Estimated by a model fitted to DFT

tetragonal PaAs2(001)/cubic BaSnO3(100) interface; surrogate r2SCAN+rVV10 (remark: this method failed a lab check: work of separation); ideal work of separation 1.99 J/m2
hexagonal Pm(0001)/cubic ZrMo2(111) interface; surrogate r2SCAN+rVV10; ideal work of separation 3.43 J/m2
C2/c Nb2O5(100) on Fm-3m Rb2S(111); surrogate r2SCAN+rVV10; ideal work of separation 0.37 J/m2
A15 Nb3Te(111)/A15 Nb3Au(100) interface; surrogate r2SCAN+rVV10; ideal work of separation 4.08 J/m2
orthorhombic CuTe(001)/tetragonal TaTe4(100) interface; surrogate r2SCAN+rVV10; ideal work of separation 0.25 J/m2
rhombohedral KYS2(10-14)/cubic PbS(100) interface; surrogate r2SCAN+rVV10; ideal work of separation 0.91 J/m2
trigonal PtSe2(0001)/cubic KBr(110) interface; surrogate r2SCAN+rVV10 (remark: this method failed a lab check: work of separation); ideal work of separation 0.27 J/m2
hexagonal La(0001)/α-W(110) interface; surrogate r2SCAN+rVV10; ideal work of separation 3.22 J/m2
C2/m Nb2Se(001) on P63/mmc Ti(10-11); surrogate r2SCAN+rVV10; ideal work of separation 2.58 J/m2
hexagonal Y5Ge3(10-10)/Td-WTe2(001) interface; surrogate r2SCAN+rVV10; ideal work of separation 1.47 J/m2
β-MoTe2(001)/rhombohedral NaTmS2(0001) interface; surrogate r2SCAN+rVV10 (remark: this method failed a lab check: work of separation); ideal work of separation 0.28 J/m2
MgB2(10−11)–CuZn(110) interface; surrogate r2SCAN+rVV10 (remark: this method has passed no lab check, and failed one on pairs that react); ideal work of separation 2.42 J/m2
I41md NbAs(101) on P-3m1 CaCd2Sb2(0001); surrogate r2SCAN+rVV10 (remark: this method failed a lab check: work of separation); ideal work of separation 1.16 J/m2
cubic La(111)/orthorhombic Nb3B4(001) interface; surrogate r2SCAN+rVV10; ideal work of separation 3.12 J/m2
hexagonal Ta3AlC2(0001)/cubic ZrRh3(111) interface; surrogate r2SCAN+rVV10; ideal work of separation 5.35 J/m2
hexagonal Ho(0001)/NaCl-type NdTe(100) interface; surrogate r2SCAN+rVV10; ideal work of separation 1.68 J/m2
PtSi(011)–Ca(001) interface; surrogate r2SCAN+rVV10 (remark: this method has passed no lab check, and failed one on pairs that react); ideal work of separation 2.46 J/m2
polar orthorhombic hafnia-structured HfO2(100)–La(111) interface; surrogate r2SCAN+rVV10 (remark: this method failed a lab check: a work of adhesion's change between two substrates); ideal work of separation 1.8 J/m2
tetragonal NbTe4(100)/hexagonal Ti(10-10) interface; surrogate r2SCAN+rVV10; ideal work of separation 2.66 J/m2
orthorhombic Pt2Ge3(201)/β′-TaRu(110) interface; surrogate r2SCAN+rVV10; ideal work of separation 3.7 J/m2
rhombohedral Ti5Al2C3(0001)/β-BaCu4S3(010) interface; surrogate r2SCAN+rVV10 (remark: this method failed a lab check: work of separation); ideal work of separation 2.82 J/m2
delafossite PtCoO2(01-12)/cubic YH2(111) interface; surrogate r2SCAN+rVV10; ideal work of separation 2.91 J/m2
Pm-3m HoHg(111) on Pm-3m PdCu3(111); surrogate r2SCAN+rVV10; ideal work of separation 3.01 J/m2
α-Al(100)/B1 KI(100) interface; surrogate r2SCAN+rVV10 (remark: this method failed a lab check: work of separation); ideal work of separation 0.27 J/m2
hexagonal La(0001)/cubic CsHgF3(100) interface; surrogate r2SCAN+rVV10 (remark: this method failed a lab check: work of separation); ideal work of separation 5.25 J/m2
B2 HoMg(110)/TiSi2(021) [Cmcm] interface; surrogate r2SCAN+rVV10; ideal work of separation 2.69 J/m2
Hf(0001) on C-ended W2C(110) (ζ-Fe2N structure); surrogate r2SCAN+rVV10 (remark: this method has passed no lab check, and failed one on pairs that react); ideal work of separation 4.79 J/m2
Pnma Pd3B(110) on P-3m1 SrMg2Bi2(10-11); surrogate r2SCAN+rVV10 (remark: this method failed a lab check: work of separation); ideal work of separation 1.8 J/m2
Pm-3n Nb3Te(110) on Fm-3m ZrO2(110); surrogate r2SCAN+rVV10 (remark: this method failed a lab check: work of separation); ideal work of separation 2.39 J/m2
P4/mmm CoPt(101) on P21/m V2O5(001); surrogate r2SCAN+rVV10 (remark: this method failed a lab check: work of separation); ideal work of separation 1.02 J/m2
hexagonal TaSi2(10-10)/cubic LaSn3(100) interface; surrogate r2SCAN+rVV10; ideal work of separation 2.2 J/m2
half-Heusler YNiSb(110)/tetragonal CuGaS2(110) interface; surrogate r2SCAN+rVV10; ideal work of separation 1.47 J/m2